Q: What does ML-r2SCAN give for Ca3F14InK4Sc [#14] (remark: without LO-TO splitting)?
A: The top optical phonon is 503 cm⁻¹.